Surrogate-model predictions

Compound	Method	Remark	Work of separation [J/m²]
ZrRh3(100) (Pm-3m)/silicon diselenide (010) (Ibam) interface	ML-estimated r²SCAN+rVV10	this method failed a lab check: work of separation	2.52
Im-3m Li(111) on P63/mmc Li3P(0001)	ML-estimated r²SCAN+rVV10	this method failed a lab check: work of separation	0.82
YbPd(110) (Pm-3m)/LaPt2(110) (Fd-3m) interface	ML-estimated r²SCAN+rVV10	-	2.51
I41/amd WB(001) on Pmmn Cu3Sn(100)	ML-estimated r²SCAN+rVV10	-	2.93
phosphorus(010) (Cmce)/sodium pentasulfide (110) (Pnma) interface	ML-estimated r²SCAN+rVV10	-	0.18
P6/mmm SrPd5(0001) on R-3m PdCoO2(01-12)	ML-estimated r²SCAN+rVV10	-	2.14
lutetium monosulfide (100) (Fm-3m)/titanium aluminum carbide 312 (0001) (P63/mmc) interface	ML-estimated r²SCAN+rVV10	-	2.43
potassium azide (112) (I4/mcm)/zinc cyanamide (100) (I-42d) interface	ML-estimated r²SCAN+rVV10	-	0.56
Pm-3m NbIr3(110) on I-42d CuGaS2(101)	ML-estimated r²SCAN+rVV10	this method failed a lab check: work of separation	2.39
Sr3SiO(100) (Pnma)/SrGd2O4(001) (Pnma) interface	ML-estimated r²SCAN+rVV10	-	1.09
Fm-3m Pt(111) on P4/nmm HfSiS(001)	ML-estimated r²SCAN+rVV10	-	1.89
MgPd(100) (Pm-3m)/beryllium oxide (10-10) (P63mc) interface	ML-estimated r²SCAN+rVV10	this method failed a lab check: work of separation	0.93
copper aluminum oxide (10-10) (P63/mmc)/thorium oxytelluride (001) (P4/nmm) interface	ML-estimated r²SCAN+rVV10	-	0.31
silver(111)/tantalum disilicide (0001) interface	ML-estimated r²SCAN+rVV10	this method has passed no lab check, and failed one on pairs that react	2.3
R-3m Y2C(0001) on R-3c LaAlO3(0001)	ML-estimated r²SCAN+rVV10	this method failed a lab check: work of separation	1.31
P63/mmc Co(10-10) on Fm-3m La(100)	ML-estimated r²SCAN+rVV10	-	3.62
P63/mmc Dy(10-10) on P213 PtAl(100)	ML-estimated r²SCAN+rVV10	-	3.09
iridium oxide (110) (P42/mnm)/dinickel boride (101) (I4/mcm) interface	ML-estimated r²SCAN+rVV10	-	2.98
TaRu(110) (P4/mmm)/calcium oxide (100) (Fm-3m) interface	ML-estimated r²SCAN+rVV10	this method failed a lab check: work of separation	1.96
tantalum diboride (10-11) (P6/mmm)/YGa2(10-11) (P6/mmm) interface	ML-estimated r²SCAN+rVV10	-	2.16
tantalum dioxide (100) (P42/mnm)/Cu2SnTe3(121) (Imm2) interface	ML-estimated r²SCAN+rVV10	-	0.8
rhodium(001)/rock salt-structured tantalum nitride (001) interface	ML-estimated r²SCAN+rVV10	this method has passed no lab check, and failed one on pairs that react	4.42
Pnma SrNbO3(010) on I4/mmm TiGa3(001)	ML-estimated r²SCAN+rVV10	-	2.33
Ni3Ge(100) (Pm-3m)/molybdenum mononitride (10-10) (P63mc) interface	ML-estimated r²SCAN+rVV10	-	4.34